# A fitted model's guesses for known or invented materials

We ran ML-r2SCAN+rVV10 on CdYCsSe₃ [Cmcm] and found that its electron effective mass is 0.57 electron masses.
We ran ML-r2SCAN+rVV10 on Ga₂LiNaGe₂Se₈ [P4̄] and found that its electron effective mass is 0.68 electron masses.
When TlLiCsCl₃ [P2₁/m] is calculated with ML-r2SCAN+rVV10, the electron effective mass is 1.00 electron masses.
We ran ML-r2SCAN on LiLaN₄H₈ [Cc] and found that its electron effective mass is 0.56 electron masses.
When PtCs₃O₄ [I4/mmm] is calculated with ML-r2SCAN, the electron effective mass is 8.3 electron masses.
When Hg₂Cr₂O₈·H₂O [C2/c] is calculated with ML-r2SCAN+rVV10, the electron effective mass is 3.2 electron masses.
We ran ML-r2SCAN+rVV10 on BiK₆Sb₃Br₁₂Cl [P1̄] and found that its electron effective mass is 1.08 electron masses.
We ran ML-r2SCAN+U+rVV10 on SeMnI₄ [P2/m] and found that its electron effective mass is 0.94 electron masses.
We ran ML-r2SCAN+U on KU2ZnCoP3O14 [P21] and found that its electron effective mass is 22.5 electron masses.
We ran ML-r2SCAN on Li₃BS₃ (lithium orthothioborate) [Pnma] and found that its electron effective mass is 1.50 electron masses.
We ran ML-r2SCAN on Mg₇Cu₁₇O₂₄ [Pmm2] and found that its electron effective mass is 3.7 electron masses.
When V₄Ra₃O₁₃ [P3₂] is calculated with ML-r2SCAN, the electron effective mass is 17.0 electron masses.
We ran ML-r2SCAN on CuReAgIrF12 [C2] and found that its electron effective mass is 12.7 electron masses.
When CuCs₂Sb [Cmcm] is calculated with ML-r2SCAN+rVV10, the electron effective mass is 0.43 electron masses.
When Cs3KU4Tl4Se12 [P-1] is calculated with ML-r2SCAN+rVV10, the electron effective mass is 7.6 electron masses.
When In₃Rb₃GeP₃H₄ [P1̄] is calculated with ML-r2SCAN+rVV10, the electron effective mass is 0.33 electron masses.
When K₂RuCl₆ (dipotassium hexachlororuthenate) [Fm3̄m] is calculated with ML-r2SCAN+rVV10, the electron effective mass is 5.0 electron masses.
We ran ML-r2SCAN+rVV10 on Al₁₀Si₃SeO₂₀ [Pm] and found that its electron effective mass is 0.50 electron masses.
When BiLaCa₃Ra₅O₁₂ [Cc] is calculated with ML-r2SCAN, the electron effective mass is 0.69 electron masses.
When Cs12Rb2Tc3H29 [Cmmm] is calculated with ML-r2SCAN, the electron effective mass is 2.25 electron masses.
When NpSe₂Br₂ [C2/m] is calculated with ML-r2SCAN+rVV10, the electron effective mass is 9.5 electron masses.
We ran ML-r2SCAN+rVV10 on In₂Ba₂SeO₃ [C2] and found that its electron effective mass is 0.54 electron masses.
We ran ML-r2SCAN+U+rVV10 on V₃NbCs₈Se₈Br₁₂F₄ [Cm] and found that its electron effective mass is 11.3 electron masses.
When SrHI [P2/m] is calculated with ML-r2SCAN+rVV10, the electron effective mass is 0.55 electron masses.
We ran ML-r2SCAN on Zn2SiGeN4 [Pmn21] and found that its electron effective mass is 0.262 electron masses.
When Ba₃(PO₄)₂ (tribasic barium phosphate) [R3̄m] is calculated with ML-HSE06 with spin-orbit coupling where it matters, over all directions, the electron effective mass is 1.08 electron masses.
When orthorhombic TiGd₂O₅ is calculated with ML-r2SCAN, the electron effective mass is 3.1 electron masses.
We ran ML-r2SCAN on Gd2FeO6 [C2/c] and found that its electron effective mass is 8.1 electron masses.
When NaLiTe [P4/nmm] is calculated with ML-r2SCAN+rVV10, the electron effective mass is 0.252 electron masses.
When Cs14Li7Tl8AuBr44 [Cc] is calculated with ML-r2SCAN+rVV10, the electron effective mass is 2.47 electron masses.
When YKGe₂O₆ [C2/c] is calculated with ML-r2SCAN, the electron effective mass is 0.47 electron masses.
We ran ML-r2SCAN on Al₂PtMgO₆ [R3] and found that its electron effective mass is 2.63 electron masses.